1. AlGaSb (Al fraction 0.75)/InAlAs (In fraction 0.8125) heterojunction on ZnS0.0625Te0.9375(001): ML-HSE06 + spin-orbit coupling (remark: this method failed a lab check) conduction-band offset (In0.8125Al0.1875As minus Al0.75Ga0.25Sb) -1.1 eV
2. rhombohedral Y6MoO12 [R-3, rhombohedral], paired Y-on-Mo and Mo-on-Y antisites, charge: 0: ML-r²SCAN total energy change on exchanging the positions of two nearby atoms 1.4 eV